Properties predicted by machine learning for materials that may not exist (not first-principles results).

[ML-r²SCAN] TaNiRhIr (Pmmm): predicted energy band gap = 0.00 eV
[ML-r2SCAN+rVV10 with HSE06 band edges] Pnnm PtGe2 (010)/I4/mmm Ba4As2O (001) stack (remark: this method failed a lab check): electron barrier height = 0.37 eV
[ML-r²SCAN] LaTlO3 (P63cm, #185): r2SCAN-calculated ε_inf = 4.87
[ML-r2SCAN+rVV10] a-Si0.61Na0.32Y0.07O1.485 (remark: a learned potential made the glass): elastic modulus (E) = 56 GPa